According to ML-r²SCAN, MgPd6Cu5 (Cmcm) has a resistivity at 300 K of 3.64 μΩ cm.

According to ML-r2SCAN+rVV10 with HSE06 band edges, Au(111) on CeO2(111) (fluorite structure) has an electron barrier of 0.99 eV.

According to ML-r2SCAN+rVV10, Na2LaAlTe4 (P2/m) has a hole mass of 0.78 m_e.

At the ML-r²SCAN level, the (101) surface of MgZn5Ti12O30 (Amm2) shows a surface energy of 0.96 J/m².